These calculated values have been blurred a little, so none is exact.

Within the approximate r2SCAN meta-GGA approximation, the migration barrier (along [0 0 1]) for interstitial W (W_i) diffusion in orthorhombic Si2N2O (Cmc2_1, doubly positive, unpaired electrons: 2) (remark: If the spin changes on the way, to 4 unpaired electrons, the barrier in r2SCAN could be as low as 0.76 eV; If the spin changes on the way, to 4 unpaired electrons, the barrier in HSE06 could be as low as 0.77 eV) takes the value about 0.59 eV.
Here the hole barrier from the lower sheet into the upper for a WSeS/W0.25Mo0.75S2 heterobilayer (remark: this method failed a lab check: barrier for holes) is given by approximate r2SCAN+rVV10 with HSE06 band edges as about -0.50 eV.
The value we adopt for the approximate r2SCAN+rVV10 with HSE06 band edges hole barrier from the lower sheet into the upper of PtSTe on Mo0.5W0.5Se2 (remark: this method failed a lab check: barrier for holes) is about 0.0 eV.
The value we adopt for the approximate PBE0 transition level above valence band (0/-1) of an Al–Zr defect pair (AlSc–ZrSc) in cubic Sc2O3 is 5.6 eV.
What does approximate HSE06 hybrid DFT give for the segregation energy (from the interior of GaN) of Sb incorporated on the N sublattice at the In0.25Ga0.75N-on-GaN(0001) interface (2.85×10¹⁴ cm⁻²)? -0.70 eV.
Method: approximate r2SCAN meta-GGA; property: vacancy formation energy; structure: Mg migration by the vacancy mechanism in Ti (P63/mmc, hcp, on Ti's site, paired with a vacancy of Ti); value: 2.4 eV.
In the case of C on Al's site next to F on O's site in α-Al2O3 (R-3c) (remark: C_Al–F_O can rearrange into a lower defect), the transition level below conduction band (+1/0) from approximate HSE06 hybrid DFT is about 3.28 eV.
Estimated segregation energy per defect for the Cu Σ27(115) GB with interstitial C at site 1 and S substituting for Cu at the expanded site (approximate r2SCAN (Ansatz, relaxing)): -0.47 eV.
Density functional theory with approximate HSE06+SOC puts the hole barrier from the first layer into the second for the AlSb0.5625As0.4375/MgTe0.125Se0.875 interface on InP(110) at 1.89 eV.
According to approximate PBE0, the transition level above valence band (-2/-3) for a C–O defect pair (CSi–ON) in beta-Si3N4 (remark: some electrons of C_Si–O_N(-3) may be the host's own) equals about 5.43 eV.
Density functional theory with approximate r2SCAN meta-GGA puts the upper bound on the migration barrier (in all three dimensions) for interstitial H (H_i) diffusion in hexagonal La2O3 (P-3m1, singly positive) at 0.7 eV.
According to approximate HSE06 hybrid DFT, the binding energy (positive if they attract) (B_C(-1) + S_C(0) → B_C–S_C(-1)) for a B–S defect pair (BC–SC) in 4H-SiC equals about 0.7 eV.
